Estimated by a model fitted to DFT

| Formula | Symmetry | Case | Method | Result |
|---|---|---|---|---|
| m-hafnium(IV) oxide | - | lanthanum–selenium complex (LaHf–SeO) | estimated HSE06 | binding energy of the complex for neutral defects (isolated defects minus complex) 1.62 eV |
| 4H-carborundum | P63mc | beryllium–magnesium complex (BeC–MgSi) | ML-HSE06 | binding energy of the complex for Be_C (q = 0) + Mg_Si (q = -1) -> (Be_C-Mg_Si) (q = -1) (isolated defects minus complex) 1.53 eV |
| beta-trisilicon tetranitride | - | tantalum–oxygen complex (Ta_Si–O_i) | ML-predicted HSE06 | binding energy of the complex for Ta_Si (q = +1) + O_i (q = -2) -> (Ta_Si-O_i) (q = -1) (isolated defects minus complex) 2.44 eV |
| rutile tin(IV) oxide | P42/mnm | antimony–lithium complex (Sb_Sn–Li_i) | surrogate HSE06 | binding energy of the complex for n-type limit, EF = Ec (isolated defects minus complex) -0.37 eV |
| ZrSiO4 | I41/amd | N on O's site next to Sn on Si's site | estimated HSE06 | binding energy of the complex for N_O (q = +5) + Sn_Si (q = 0) -> (N_O-Sn_Si) (q = +5) (isolated defects minus complex) 0.76 eV |
| cubic scandium sesquioxide | Ia-3 | carbon–fluorine complex (CSc–FO) | estimated HSE06 | binding energy of the complex for EF = Ev + Eg/2 (isolated defects minus complex) 0.65 eV |
| cubic boron monoarsenide | F-43m | cadmium–phosphorus complex (CdB–PAs) | ML-estimated HSE06 | binding energy of the complex for Cd_B (q = -1) + P_As (q = 0) -> (Cd_B-P_As) (q = -1) (isolated defects minus complex) 0.39 eV |
| cubic diamond (carbon) | - | oxygen–lithium complex (O_C–Li_i) | surrogate HSE06 | binding energy of the complex for O_C (q = +1) + Li_i (q = +1) -> (O_C-Li_i) (q = +2) (isolated defects minus complex) 0.23 eV |
| theta-aluminum(III) oxide | - | bromine–calcium complex (BrO–CaAl) | ML-predicted HSE06 | binding energy of the complex for Br_O (q = -1) + Ca_Al (q = -1) -> (Br_O-Ca_Al) (q = -2) (isolated defects minus complex) 0.25 eV |
| 2H-moly disulfide | - | calcium–vacancy complex (CaMo–VMo) | surrogate HSE06 | binding energy of the complex for Ca_Mo (q = -1) + V_Mo (q = -1) -> (Ca_Mo-V_Mo) (q = -2) (isolated defects minus complex) 1.67 eV |
| diamond cubic elemental silicon | Fd-3m | substitutional boron neighboring an interstitial vanadium atom | ML-estimated HSE06 | binding energy of the complex for p-type limit, EF = Ev (isolated defects minus complex) 0.96 eV |
| alpha-quartz silicon(IV) oxide | P3221 | magnesium–sodium complex (Mg_Si–Na_i) | surrogate HSE06 | binding energy of the complex for Mg_Si (q = -1) + Na_i (q = +1) -> (Mg_Si-Na_i) (q = 0) (isolated defects minus complex) 1.67 eV |